Estimated by a model fitted to DFT

With ML-predicted HSE06, we obtain for Si on O's site next to interstitial O in ferroelectric orthorhombic HfO2 a pair binding energy at total charge +4 of 4.6 eV.
With estimated HSE06, we obtain for the Cu_i-Li_i pair in diamond cubic Si (space group Fd-3m) (remark: shallow levels aren't counted) a transition level above valence band (+1/0) of 0.93 eV.
With ML-estimated HSE06, we obtain for boron replacing a carbon atom next to bismuth in place of one silicon atom in 3C-SiC a binding energy for E_F pinned at the valence band's top of 0.46 eV.
With ML-estimated HSE06, we obtain for a complex of interstitial Cu and an extra, interstitial H atom in α-Al2O3 (remark: shallow levels aren't counted) a (0/-2) level measured from the valence band maximum of 7.71 eV.
Calculations on As occupying one Ga site adjacent to the V_O defect in β-Ga2O3 with estimated HSE06 (remark: shallow levels aren't counted) yield a +2/0 thermodynamic level (from VBM) of 2.95 eV.
With surrogate HSE06, we obtain for Al occupying one Hf site as a nearest neighbour of a vacant Zr site in Hf0.5Zr0.5O2 in hafnia's polar orthorhombic form, with Hf and Zr in alternate (001) planes a stabilization energy of the pair in Al_Hf(-1) + v_Zr(-4) → Al_Hf–v_Zr(-5) of -0.04 eV.
Calculations on the Be_i-N_i complex in wurtzite GaN with ML-predicted HSE06 yield an equilibrium binding energy at mid-gap of 1.26 eV.
Calculations on Ca migration by the vacancy mechanism in ZrO2 (space group P21/c) (monoclinic, on Zr's site, paired with a vacancy of Zr, charge -6) with ML-predicted r2SCAN yield a kinetic barrier to long-range diffusion of 2.32 eV.
With surrogate r2SCAN, we obtain for Te atom at an interstitial site carrying total charge +4 in SnO2 (space group P42/mnm) (rutile) a migration barrier of 1.7 eV.
Calculations on the nearest-neighbour pair of substitutional S on the As site and substitutional Mn on the Ga site in zinc-blende GaAs (space group F-43m) with ML-HSE06 (remark: shallow levels aren't counted) yield a transition level below conduction band (+1/0) of 1.32 eV.